These calculated values have been blurred a little, so none is exact

{"compound": "alpha-Al2O3", "system": "La replacing an Al atom next to interstitial O", "method": "approximate HSE06", "binding energy, neutral complex from neutral partners [eV]": 0.67}
{"compound": "zinc-blende GaP", "system": "O in place of one P atom beside substitutional O on the P sublattice", "method": "approximate HSE06", "remark": "the host may rearrange around O_P–O_P(0)", "pair binding energy (O_P(0) + O_P(0) → O_P–O_P(0)) [eV]": 1.32}
{"compound": "zinc-blende GaAs", "system": "Cu substituting for Ga in the first coordination shell of substitutional Ga on the As site", "method": "approximate HSE06", "remark": "Cu_Ga–Ga_As can rearrange into a lower defect", "binding energy (positive if they attract) (between neutral defects) [eV]": 1.36}
{"compound": "monoclinic ZrO2", "system": "C on O's site next to Y on Zr's site", "method": "approximate HSE06", "remark": "C_O–Y_Zr(+5) may not be converged; C_O(+6) may not be converged", "energy gain upon C_O(+6) + Y_Zr(-1) → C_O–Y_Zr(+5) [eV]": 1.34}
{"compound": "diamond cubic Si", "space_group": "Fd-3m", "system": "Pt_Si-Sb_Si complex", "method": "approximate HSE06", "binding energy when E_F lies at the valence band's top [eV]": 0.05}
{"compound": "alpha-quartz SiO2", "system": "Mg on Si's site next to Mg on Si's site", "method": "approximate HSE06", "remark": "Mg_Si–Mg_Si can rearrange into a lower defect; the host may rearrange around Mg_Si(0)", "complex binding energy for total charge 0 [eV]": 4.31}
{"compound": "bixbyite In2O3", "system": "Zr at a site normally held by In immediately neighbouring O at an interstitial site", "method": "approximate HSE06", "binding energy (positive if they attract) (Zr_In(+1) + O_i(-2) → Zr_In–O_i(-1)) [eV]": 1.71}
{"compound": "4H-SiC", "system": "interstitial O atom with Al at a site normally held by Si as its nearest neighbour", "method": "approximate HSE06", "binding energy for all-neutral constituents [eV]": 1.81}